Estimates, from a fitted model

# ML-estimated band gap [eV]; ML-estimated volume per atom V₀ [Å³ per atom]; ML-estimated thermal conductivity κ [W/(cm K)]
HoCo0.59Mo0.41O3 | 1.20 11.65 0.0207
Cr0.4Re0.6O2 | 0.37 10.29 0.107
Sr$_3$Sc$_2$Cu$_2$Se$_2$O$_5$ | 2.83 15.97 0.0217
Ge$_{0.99}$P$_{0.01}$ | 0.72 22.7 0.162
LuBiSeSO | 0.64 21.3 0.0122
RbNa$_2$(BH$_4$)$_3$ | 7.11 11.11 0.0252
Dy$_3$Ga$_{0.8}$Al$_{0.2}$FeS$_7$ | 1.44 20.4 0.0127
CuCd$_2$GaSe$_4$ | 1.37 24.7 0.0275